Estimated by a model fitted to DFT

cubic ZrRu(100) on top of cubic V3Ge(110); ML-predicted r²SCAN+rVV10; interface separation energy 5.46 J/m²